Machine-learning estimates, not calculations

At the ML-r2SCAN+rVV10 level, ScSe (100) on top of MgTe (10-10) (remark: this method failed a lab check: work of separation) shows a work of separation (WoS) of 0.5 J m⁻².
At the ML-r2SCAN+rVV10 level, P-6m2 WC(11-20) on I4/mmm NbGa3(101) shows a work of separation (WoS) of 3.7 J m⁻².
At the ML-r2SCAN+rVV10 level, Cd(0001) on TaB(101) (CrB structure) (remark: this method has passed no lab check, and failed one on pairs that react) shows an interfacial cleavage energy of 2.22 J m⁻².
At the ML-r2SCAN+rVV10 level, Pna21 CdP2(110) on P3121 GeO2(10-10) shows a work of separation (WoS) of 1.6 J m⁻².